Estimates for ideal, clean interfaces

Na(110) on NaF(110) (rock salt structure)
functional: estimated r2SCAN+rVV10
remark: this method failed a lab check: a work of adhesion's change between two substrates
reversible work per unit area to separate the interface into two free surfaces: 0.42 J/m²

Nb (110) with an Os (0001) overlayer
functional: estimated r2SCAN+rVV10
work per unit area to separate the interface into two free surfaces: 5.69 J/m²

Fm-3m NbN(100) on R-3m RbNdS2(10-11)
functional: estimated r2SCAN+rVV10
remark: this method failed a lab check: work of separation
work per unit area to separate the interface into two free surfaces: 0.47 J/m²

Ia-3 Dy2O3(110) on Fm-3m Rb2S(110)
functional: estimated r2SCAN+rVV10
work per unit area to separate the interface into two free surfaces: 0.88 J/m²

Zr(0001) on SnO2-ended BaSnO3(001) (cubic perovskite structure)
functional: estimated r2SCAN+rVV10
remark: this method failed a lab check: a work of adhesion's change between two substrates
reversible work per unit area to separate the interface into two free surfaces: 3.78 J/m²

BiCuS2 (001) with a TmOI (001) overlayer
functional: estimated r2SCAN+rVV10
work per unit area to separate the interface into two free surfaces: 0.25 J/m²

Pm-3m TmTl(111) on P-3m1 MgBe2N2(0001)
functional: estimated r2SCAN+rVV10
remark: this method failed a lab check: work of separation
work per unit area to separate the interface into two free surfaces: 1.15 J/m²

Pd (111) with a ThN (100) overlayer
functional: estimated r2SCAN+rVV10
work per unit area to separate the interface into two free surfaces: 3.96 J/m²

Cmcm ScGe2(010) on F-43m InP(110)
functional: estimated r2SCAN+rVV10
remark: this method failed a lab check: work of separation
work per unit area to separate the interface into two free surfaces: 1.35 J/m²

MnSe (100) with an Al (100) overlayer
functional: estimated r2SCAN+rVV10
remark: this method failed a lab check: work of separation
work per unit area to separate the interface into two free surfaces: 0.99 J/m²

Amm2 BaTiO3(100) on Fm-3m Ba2MgWO6(100)
functional: estimated r2SCAN+rVV10
work per unit area to separate the interface into two free surfaces: 2.99 J/m²

hexagonal C (0001) with a HfW2 (111) overlayer
functional: estimated r2SCAN+rVV10
work per unit area to separate the interface into two free surfaces: 1.58 J/m²

CuCrO2 (11-20) with a MgCN2 (01-12) overlayer
functional: estimated r2SCAN+rVV10
work per unit area to separate the interface into two free surfaces: 1.04 J/m²

Cu (111)/cubic perovskite-structured KTaO3 (110)
functional: estimated r2SCAN+rVV10
remark: this method failed a lab check: a work of adhesion's change between two substrates
reversible work per unit area to separate the interface into two free surfaces: 0.87 J/m²

NbAs2 (10-1) with a ThTe (110) overlayer
functional: estimated r2SCAN+rVV10
work per unit area to separate the interface into two free surfaces: 1.85 J/m²

Na2O (110) with a V3Sb (110) overlayer
functional: estimated r2SCAN+rVV10
remark: this method failed a lab check: work of separation
work per unit area to separate the interface into two free surfaces: 2.47 J/m²

I41md NbP(001) on Pm-3n Mo3Ga(100)
functional: estimated r2SCAN+rVV10
work per unit area to separate the interface into two free surfaces: 4.92 J/m²

Cmcm CaAg(001) on P63/mmc K3As(0001)
functional: estimated r2SCAN+rVV10
remark: this method failed a lab check: work of separation
work per unit area to separate the interface into two free surfaces: 0.61 J/m²

GeSe (100) with a RbLaSe2 (0001) overlayer
functional: estimated r2SCAN+rVV10
work per unit area to separate the interface into two free surfaces: 0.24 J/m²

Zr (0001)/aluminium diboride-structured ScB2 (10−11)
functional: estimated r2SCAN+rVV10
remark: this method has passed no lab check, and failed one on pairs that react
reversible work per unit area to separate the interface into two free surfaces: 3.6 J/m²

CrO2 (100) with a NdZn (100) overlayer
functional: estimated r2SCAN+rVV10
work per unit area to separate the interface into two free surfaces: 3.81 J/m²

Sn (100)/anti-CdI2-structured Nb2C (0001)
functional: estimated r2SCAN+rVV10
remark: this method has passed no lab check, and failed one on pairs that react
reversible work per unit area to separate the interface into two free surfaces: 3.26 J/m²

NbRh3 (100) with a Hf2Te (001) overlayer
functional: estimated r2SCAN+rVV10
work per unit area to separate the interface into two free surfaces: 2.69 J/m²

TiW (100) [bcc (100)] with a Ta3Al2C (100) overlayer
functional: estimated r2SCAN+rVV10
work per unit area to separate the interface into two free surfaces: 5.49 J/m²